Surrogate-model predictions

At the surrogate r2SCAN+rVV10 level, Ir(100) (Fm-3m)/BaTiO<sub>3</sub>(100) (P4mm) (remark: this method failed a lab check: work of separation) shows a work of separation of 1.8 J/m². According to surrogate r2SCAN+rVV10, Pm-3m BaMoO3(100) on R-3m KErS2(0001) (remark: this method failed a lab check: work of separation) has a work of separation of 0.53 J/m². According to surrogate r2SCAN+rVV10, Cu(100) (Fm-3m)/CoAl(110) (Pm-3m) has a work of separation of 3.55 J/m². According to surrogate r2SCAN+rVV10, AlN(11-20) (P6<sub>3</sub>mc)/Sr<sub>4</sub>P<sub>2</sub>O(101) (I4/mmm) has a work of separation of 1.55 J/m². According to surrogate r2SCAN+rVV10, Pna21 MgGeN2(120) on Cmcm KCuO2(110) has a work of separation of 1 J/m². At the surrogate r2SCAN+rVV10 level, P63/mmc Ti3Al(10-10) on I4/mmm Y2BiO2(103) shows a work of separation of 2.4 J/m². At the surrogate r2SCAN+rVV10 level, Al(111) on B-terminated aluminium diboride-structured MgB<sub>2</sub>(0001) (remark: this method has passed no lab check, and failed one on pairs that react) shows a work of separation of 3.74 J/m². According to surrogate r2SCAN+rVV10, Ta<sub>2</sub>B(101) (I4/mcm)/ScVO<sub>4</sub>(101) (I4<sub>1</sub>/amd) (remark: this method failed a lab check: work of separation) has a work of separation of 2.56 J/m². At the surrogate r2SCAN+rVV10 level, Ca(111) on HfO<sub>2</sub>(001) (baddeleyite type) (remark: this method failed a lab check: a work of adhesion's change between two substrates) shows a work of separation of 1.75 J/m². According to surrogate r2SCAN+rVV10, P63/mcm Hf5Al3N(10-11) on Fddd TiGe2(111) has a work of separation of 3.12 J/m². At the surrogate r2SCAN+rVV10 level, Zr<sub>3</sub>AlN(001) (Cmcm)/BiScO<sub>3</sub>(010) (Cc) (remark: this method failed a lab check: work of separation) shows a work of separation of 3.45 J/m². According to surrogate r2SCAN+rVV10, TiTc(100) (Pm-3m)/HfSe<sub>3</sub>(001) (P2<sub>1</sub>/m) (remark: this method failed a lab check: work of separation) has a work of separation of 2.17 J/m². At the surrogate r2SCAN+rVV10 level, Fm-3m NaBr(110) on Fddd Ag2SO4(011) shows a work of separation of 0.96 J/m². At the surrogate r2SCAN+rVV10 level, W(110) on CoSi(001) (FeSi structure) (remark: this method has passed no lab check, and failed one on pairs that react) shows a work of separation of 4.79 J/m². According to surrogate r2SCAN+rVV10, P63/mmc Mo2GaC(0001) on Fm-3m ZrB12(100) has a work of separation of 4.9 J/m². At the surrogate r2SCAN+rVV10 level, NbB(010) (Cmcm)/Nb<sub>5</sub>Se<sub>4</sub>(110) (I4/m) shows a work of separation of 2.83 J/m².